Estimated by a model fitted to DFT

When Bi on C's site next to Sn on C's site in C (Fd-3m) is calculated with surrogate HSE06 hybrid DFT, the binding energy (positive if they attract) (Bi_C(+1) + Sn_C(0) → Bi_C–Sn_C(+1)) is -1.93 eV.
We ran estimated HSE06 hybrid DFT on a Sb dopant on an Al site adjacent to a Be interstitial defect in aluminium nitride (AlN) and found that its binding energy (positive if they attract) (Sb_Al(+2) + Be_i(+2) → Sb_Al–Be_i(+4)) is -2.1 eV.
We ran surrogate HSE06 hybrid DFT on a F dopant on a C site adjacent to a Sn dopant on a Si site in 4H-carborundum (P6<sub>3</sub>mc) (remark: shallow levels aren't counted) and found that its transition level below conduction band (+1/0) is 0.44 eV.
When Ba<sub>i</sub> migration in orthorhombic yttrium trifluoride (q=+2) is calculated with surrogate HSE06 hybrid DFT, the migration barrier is 1.78 eV.